GaPt₂Ca in R3̄m, rhombohedral by ML-DFT-r2SCAN => lowest-energy plasmon 12.3 eV
Sc₂Ti₅Al₃SiNi in Pmmn, orthorhombic by ML-DFT-r2SCAN => lowest-energy plasmon 16.0 eV
MnPd9Pt2 in P4/mmm by ML-DFT-r2SCAN => lowest-energy plasmon 12.3 eV
PtCu₃Nb₂Ti₅ in P4₂/mnm, tetragonal by ML-DFT-r2SCAN => lowest-energy plasmon 14.8 eV